Machine-learning estimates, not calculations

ML-predicted r2SCAN+rVV10 run on V2C(010)/YAlO3(110) (remark: this method failed a lab check: work of separation) finished: work of separation per unit area = 2.53 J m⁻²
ML-predicted r2SCAN+rVV10 run on IrO2(101)/Bi(0001) interface (remark: this method has passed no lab check, and failed one on pairs that react) finished: interface separation energy = 1.08 J m⁻²
ML-predicted r2SCAN+rVV10 run on tetragonal zirconia-type HfO2(101)/Li(110) interface (remark: this method failed a lab check: a work of adhesion's change between two substrates) finished: interface separation energy = 1.36 J m⁻²
ML-predicted r2SCAN+rVV10 run on Tb(10-10)/hexagonal NbN(10-10) finished: work of separation per unit area = 3.31 J m⁻²
ML-predicted r2SCAN+rVV10 run on YbIn(110)/DyNiSb(100) (remark: this method failed a lab check: work of separation) finished: work of separation per unit area = 1.93 J m⁻²
ML-predicted r2SCAN+rVV10 run on Pd13Te3(100)/Th(100) finished: work of separation per unit area = 4.15 J m⁻²
ML-predicted r2SCAN+rVV10 run on Pt2Si3(10-10)/NaYS2(10-14) (remark: this method failed a lab check: work of separation) finished: work of separation per unit area = 0.8 J m⁻²
ML-predicted r2SCAN+rVV10 run on Pt3Sn(111) on Ta3N5(110) (pseudobrookite structure) (remark: this method failed its lab check) finished: interface separation energy = 1.57 J m⁻²
ML-predicted r2SCAN+rVV10 run on Bi(0001)/BaMg2P2(0001) (remark: this method failed a lab check: work of separation) finished: work of separation per unit area = 0.54 J m⁻²
ML-predicted r2SCAN+rVV10 run on Fe(110)/RbLuO2(10-14) (remark: this method failed a lab check: work of separation) finished: work of separation per unit area = 0.84 J m⁻²
ML-predicted r2SCAN+rVV10 run on KHoS2(10-14)/CuGaTe2(110) finished: work of separation per unit area = 0.48 J m⁻²
ML-predicted r2SCAN+rVV10 run on HfW2(111)/Ac(111) finished: work of separation per unit area = 3.1 J m⁻²
ML-predicted r2SCAN+rVV10 run on Ag(100)/NaBr(100) (remark: this method failed a lab check: work of separation) finished: work of separation per unit area = 0.43 J m⁻²
ML-predicted r2SCAN+rVV10 run on YZn(100)/BaI2(100) (remark: this method failed a lab check: work of separation) finished: work of separation per unit area = 0.66 J m⁻²
ML-predicted r2SCAN+rVV10 run on Ta2N(11-2-1)/InAs(110) (remark: this method failed a lab check: work of separation) finished: work of separation per unit area = 2.2 J m⁻²
ML-predicted r2SCAN+rVV10 run on Pm-3m Pd3Sn(110) on Im-3m W(110) finished: work of separation per unit area = 4.54 J m⁻²
ML-predicted r2SCAN+rVV10 run on PbS(110)/InGaO3(0001) finished: work of separation per unit area = 0.57 J m⁻²
ML-predicted r2SCAN+rVV10 run on PrH2(111)/Ti2O(0001) finished: work of separation per unit area = 2.43 J m⁻²
ML-predicted r2SCAN+rVV10 run on BeO2H2(001)/Te(10-10) finished: work of separation per unit area = 0.27 J m⁻²
ML-predicted r2SCAN+rVV10 run on Mg(10-10)/Sc2Si2O7(110) (remark: this method failed a lab check: work of separation) finished: work of separation per unit area = 0.79 J m⁻²
ML-predicted r2SCAN+rVV10 run on GeS(001)/B(01-12) finished: work of separation per unit area = 2.06 J m⁻²
ML-predicted r2SCAN+rVV10 run on hexagonal Co(10-10)/Co2B(101) finished: work of separation per unit area = 4.17 J m⁻²
ML-predicted r2SCAN+rVV10 run on YIr2(111)/ilmenite-type CaSnO3(0001) (remark: this method failed a lab check: work of separation) finished: work of separation per unit area = 2.2 J m⁻²
ML-predicted r2SCAN+rVV10 run on Pm-3m HoHg(100) on I-4 ZnGa2Se4(001) (remark: this method failed a lab check: work of separation) finished: work of separation per unit area = 3.02 J m⁻²
ML-predicted r2SCAN+rVV10 run on Nb3Sn(110)/Cu2SnS3(010) (remark: this method failed a lab check: work of separation) finished: work of separation per unit area = 3.88 J m⁻²
ML-predicted r2SCAN+rVV10 run on Sr2GeSe4(100)/Ba3SiO5(112) finished: work of separation per unit area = 1.24 J m⁻²
ML-predicted r2SCAN+rVV10 run on Pm-3m LaZn(110) on Pm-3m FeCo(110) finished: work of separation per unit area = 3.11 J m⁻²
ML-predicted r2SCAN+rVV10 run on Ta3S2(010)/Sb(0001) finished: work of separation per unit area = 0.27 J m⁻²
ML-predicted r2SCAN+rVV10 run on Y2C(10-14)/Pt2Ge3(100) finished: work of separation per unit area = 2.74 J m⁻²
ML-predicted r2SCAN+rVV10 run on YB-terminated YB2(11−21)/Zr(0001) interface (remark: this method has passed no lab check, and failed one on pairs that react) finished: interface separation energy = 3.47 J m⁻²
ML-predicted r2SCAN+rVV10 run on CaTi2O4(001)/TiH2(101) finished: work of separation per unit area = 1.6 J m⁻²
ML-predicted r2SCAN+rVV10 run on Ta2Se(001)/ZrW2(100) finished: work of separation per unit area = 1.9 J m⁻²